Rough figures, taken from calculations and perturbed at random

Crystal & Space group & Case & Theory & Remark & Result \\
\hline
c-silicon & - & $\mathrm{Ge_{Si}}$–$\mathrm{N_{i}}$ pair & approximate HSE06 & - & (+/0) level's depth below the conduction band minimum 0.64 eV \\
wurtzite gallium(III) nitride & - & $\mathrm{In_{Ga}}$–$\mathrm{V_{Ga}}$ pair & approximate HSE06 & In_Ga–v_Ga(+1) can rearrange into a lower defect; In_Ga–v_Ga can rearrange into a lower defect & (+/0) level's depth below the conduction band minimum 2.72 eV \\
BN & F-43m & Be on B's site next to a vacancy of N & approximate HSE06 & - & (2+/+) level's depth below the conduction band minimum 4.79 eV \\